According to ML-r²SCAN, the Ni(Hg) alloy at 600 K has an intergranular segregation free energy of -0.8 eV.
According to ML-r2SCAN+rVV10, monolayer BiOBr on Sn(101) has an unrelaxed work of separation W_sep of 0.3 J m-2.
According to ML-r2SCAN with HSE06 band edges, c-BN(001) with a VGe2 overlayer (remark: this method failed a lab check) has a φBn of 3.1 eV.
At the ML-r²SCAN level, the (110) surface of PbBi2S4 (I-42d) shows a γ_surf of 0.3 J m-2.